Surrogate-model predictions

compound  theory  remark  work of separation [J/m²]
Pd5B2(100)/TiSi2(001) [Fddd]  ML-predicted r2SCAN+rVV10  -  3.4
VN(100)/YB2(10-10)  ML-predicted r2SCAN+rVV10  -  3.1
R32 Ni3Se2(10-11) on Cmcm TlI(111)  ML-predicted r2SCAN+rVV10  this method failed a lab check: work of separation  0.5
Os(0001) on a NbB(111) substrate  ML-predicted r2SCAN+rVV10  this method has passed no lab check, and failed one on pairs that react  5.3
Au(001) on ZrC(110) (rock salt structure)  ML-predicted r2SCAN+rVV10  this method has passed no lab check, and failed one on pairs that react  3
TaRu(101)/cubic HfO2(111)  ML-predicted r2SCAN+rVV10  this method failed a lab check: work of separation  2.2
Fm-3m TaN(100) on P6/mmm SrAg5(10-10)  ML-predicted r2SCAN+rVV10  -  1.5
Ti2AlC(0001)/MgB4(001)  ML-predicted r2SCAN+rVV10  this method failed a lab check: work of separation  4.8
GaSb(111)A/ZnTiO3(0001)  ML-predicted r2SCAN+rVV10  -  0.8
Y2BiO2(001)/tetragonal HfO2(001)  ML-predicted r2SCAN+rVV10  this method failed a lab check: work of separation  1.8
Cr(110) on Si-ended La2SiO5(010) (X1 oxyorthosilicate structure)  ML-predicted r2SCAN+rVV10  this method failed a lab check: a work of adhesion's change between two substrates  1.2
Tl(0001) on a Mo-terminated Mo3Si(001) substrate  ML-predicted r2SCAN+rVV10  this method has passed no lab check, and failed one on pairs that react  1.9